Estimated by a model fitted to DFT

ML-estimated HSE06 predicts that a complex of silicon substituting for carbon and a sodium interstitial in 4H-SiC [P63mc] has a binding energy for E_F pinned at the valence band's top of -0.03 eV. ML-predicted HSE06 predicts that the Sc_Si-Zn_Si pair in α-quartz SiO2 has an association energy for Sc_Si(-1) + Zn_Si(0) → Sc_Si–Zn_Si(-1) of 1.12 eV. ML-HSE06 predicts that the nearest-neighbour configuration of Ni on the Ga sublattice and substitutional F on the N site in wurtzite GaN has a binding energy (positive if they attract) (between neutral defects) of 2.9 eV. surrogate HSE06 predicts that an interstitial Cu atom as a nearest neighbour of a single F atom replacing O in monoclinic HfO2 [P21/c] has a binding energy (positive if they attract) (F_O(+1) + Cu_i(-1) → F_O–Cu_i(0)) of 0.63 eV. ML-HSE06 gives the C_Zr-K_Zr pair in monoclinic ZrO2 [P21/c] a complex binding energy, C_Zr(0) + K_Zr(0) → C_Zr–K_Zr(0) of 2.21 eV. surrogate HSE06 gives the I_O substitutional defect next to one B atom in place of a host Ge atom in tetragonal GeO2 a charge-conserving binding energy for B_Ge(0) + I_O(+1) → B_Ge–I_O(+1) of 2.07 eV. estimated HSE06 gives Ag on Si's site next to Ge on Si's site in β-Si3N4 [P63/m] a binding energy (positive if they attract) (Ag_Si(0) + Ge_Si(0) → Ag_Si–Ge_Si(0)) of 0.08 eV. ML-HSE06 gives the O_N-Zr_B complex in hexagonal BN a complex binding energy for total charge 0 of 3.24 eV. estimated HSE06 gives the 1NN complex of O at a site normally held by N with substitutional Li on the Si site in Si2N2O [Cmc21] an energy released by the reaction Li_Si(0) + O_N(+1) → Li_Si–O_N(+1) of 1.76 eV. estimated HSE06 gives a nearest-neighbor pair of La at a Sn site and substitutional F on the O sublattice in rutile SnO2 [P42/mnm] a charge-neutral pair binding energy of 3.02 eV. ML-predicted HSE06 gives the Ta_Sn-V_O pair in α-SnO a reaction energy gain for Ta_Sn(+1) + v_O(+2) → Ta_Sn–v_O(+3) of -0.37 eV. surrogate HSE06 predicts that one C atom in place of a host La atom directly beside C at a site normally held by La in A-La2O3 has a reaction energy gain for C_La(-3) + C_La(-1) → C_La–C_La(-4) of 2.57 eV. estimated HSE06 gives Ta substituting for Al adjacent to the Br_O substitutional defect in alpha-Al2O3 a binding energy associated with Br_O(-1) + Ta_Al(-2) → Br_O–Ta_Al(-3) of 1.76 eV. surrogate HSE06 gives the Fe-on-In substitution directly beside an interstitial Cu atom in bixbyite In2O3 a charge-neutral pair binding energy of 1.14 eV. estimated HSE06 predicts that one Si atom in an interstitial position paired with the H_i defect at nearest-neighbour distance in silicon has a binding energy with the Fermi level at the conduction band's bottom of 1.79 eV. estimated HSE06 gives La on the Al sublattice and the V_Al defect on neighbouring sites in wurtzite AlN an energy gain upon La_Al(0) + v_Al(-3) → La_Al–v_Al(-3) of 0.85 eV.